Estimated by a model fitted to DFT

ML-r2SCAN+rVV10 run on Fm-3m Tl2PtCl6 (111) deposited on Fd-3m Ge (111) finished: W_sep = 0.72 J/m^2
ML-r2SCAN+rVV10 run on Pm-3n V3Sb(100) on I-4 ZnAl2Se4(100) (remark: this method failed a lab check: work of separation) finished: W_sep = 1.56 J/m^2